{"formula": "trigonal BaAg2GeS4", "sg": "P3_121", "xc": "ML-r²SCAN+rVV10", "Tr(κL)/3 of the isotopically pure material at 300 K (BTE, r2SCAN functional) [W/(m K)]": 0.65}
{"formula": "monoclinic lanthanum monosilicate(0 0 1) surface", "sg": "C2/c", "case": "from the bulk band edges", "xc": "ML-HSE06", "ionization potential [eV]": 5.97}
{"formula": "Sr11SnTe4Se6S2", "sg": "P3m1", "case": "at 300 K", "xc": "ML-r²SCAN+rVV10", "isotope-pure lattice thermal conductivity (LTC) [W/(m K)]": 2.41}
{"formula": "β-(In0.125Ga0.875)2O3/β-Al1.25In0.25Ga0.5O3, strained to β-Al0.75In0.25GaO3 (010)", "xc": "an ML model of a dielectric-dependent hybrid + spin-orbit coupling", "remark": "this method failed a lab check", "Ev(β-In0.25Ga1.75O3) - Ev(β-Al1.25In0.25Ga0.5O3) [eV]": 0.11}
{"formula": "Na2W3S4", "sg": "R-3", "xc": "ML-HSE06 with spin-orbit coupling", "predicted Eg [eV]": 1.95}
{"formula": "rhombohedral La2Rh3In(01-15) surface", "sg": "R-3m", "xc": "ML-r²SCAN", "E_vac − EF [eV]": 3.23}
{"formula": "orthorhombic KMgPO4·H2O", "sg": "Pmn2_1", "xc": "ML-r²SCAN", "shear modulus [GPa]": 32.4}
{"formula": "β-(Al0.375Ga0.625)2O3/β-(Al0.625Ga0.375)2O3, strained to β-Al0.25Ga1.75O3 (010)", "xc": "an ML model of a dielectric-dependent hybrid + spin-orbit coupling", "remark": "this method failed a lab check", "Ev(β-Al0.75Ga1.25O3) - Ev(β-Al1.25Ga0.75O3) [eV]": 0.09}